Q: What does ML-r²SCAN give for Fe9La2Sr4Ge3 (space group P1, triclinic)?
A: The predicted band gap E_g is 0.00 eV.

Task: estimate the ML-r²SCAN result for Mg3Gd3Li3P4O7 (space group C2, monoclinic) (at 300 K).
Answer: isotope-pure lattice thermal conductivity (LTC) 4.3 W/(m·K)

Q: What does ML-r²SCAN give for Sc4SnC2Te (space group P-6m2)?
A: The direction-averaged coefficient of linear thermal expansion (CLTE) at room temperature is 9.9 ppm/K.

Q: What does ML-r²SCAN give for amorphous Zn–Sn–Hf–Si–O (15.8 at.% Zn, 13.1 at.% Sn, 5 at.% Hf, 4.6 at.% Si and 61.4 at.% O) (remark: a learned potential made the glass)?
A: The ε_s is 13.7.

Q: What does ML-r2SCAN+rVV10 give for SnMg3P2Se2 (space group P1, triclinic)?
A: The formation energy is -0.87 eV atom⁻¹.

Q: What does ML-r²SCAN give for AuPd2Y3(1 0 -2) surface (space group P2_1/m, monoclinic)?
A: The work function φ is 3.23 eV.

Task: estimate the ML-r2SCAN and r2SCAN+rVV10 result for Cs2BeCrSe4 (space group Fddd).
Answer: static k value 7.9

Q: What does an ML model of a calculation of effective masses (r2SCAN on HSE06's structure, without spin-orbit coupling) give for AlB2N3 (space group Cmc2_1, orthorhombic)?
A: The direction-averaged hole mass is 1.17 m_e.

Q: What does ML-r²SCAN give for VTi31Ge15B (space group Cm, monoclinic)?
A: The K_0 is 140 GPa.

Q: What does ML-r²SCAN give for the crystalline Zn–a-Al2O3 interface (remark: a learned potential made the glass)?
A: The rigid work of separation is 0.62 J/m2.

Q: What does ML-r2SCAN+U give for Cr2Sr6BrO12 (space group P-1, triclinic)?
A: The formation energy is -2.59 eV atom⁻¹.

Q: What does ML-DD-r2SCANH with spin-orbit coupling give for Al6AsSb5 (space group P31m, trigonal)?
A: The predicted band gap E_g is 1.36 eV.